CuInSi2As4 (space group I-4) by ML-r2SCAN+rVV10 -> energy of formation -0.16 eV per atom
Zn6SiPt (space group I41/a) by ML-r2SCAN -> energy of formation -0.12 eV per atom